Estimates for ideal, clean interfaces

Pnma Ca3SiO(001) on P42/mnm ZnF2(110) / ML-estimated r²SCAN+rVV10 / work of separation 1.73 J/m²
Ir3Ge7 (110) (Im-3m) deposited on SrBi2O4 (100) (C2/m) / ML-estimated r²SCAN+rVV10 (remark: this method failed a lab check: work of separation) / work of separation 0.68 J/m²